Machine-learning estimates, not calculations

[ML-predicted HSE06] α-Al2O3, Hf on Al's site next to Sn on Al's site: binding energy (positive if they attract) (Fermi level at mid-gap) = -0.41 eV
[ML-HSE06] β-Ga2O3 in C2/m, S_O-Cu_i complex: Fermi-level-dependent binding energy at mid-gap = 0.34 eV
[surrogate HSE06] rutile GeO2, V_O-Li_i pair: binding energy (positive if they attract) (Fermi level at the conduction band's bottom) = 0.69 eV
[ML-predicted HSE06] polar orthorhombic HfO2, Ca_Hf-Li_Hf pair: binding energy (positive if they attract) (Fermi level at the conduction band's bottom) = -0.79 eV